PbSm2Ta2O9 (P3, #143)
functional: ML-r²SCAN
formation energy with spin-orbit coupling: -3.14 eV/atom

Au4SnP10 (R3m, #160)
functional: ML-r²SCAN
formation energy with spin-orbit coupling: -0.12 eV/atom

Hf3VSi8 (R3m, #160)
functional: ML-r²SCAN
formation energy with spin-orbit coupling: -0.47 eV/atom

Sr3Sn4Ge4Ir6 (P2_1, #4)
functional: ML-r²SCAN
formation energy with spin-orbit coupling: -0.54 eV/atom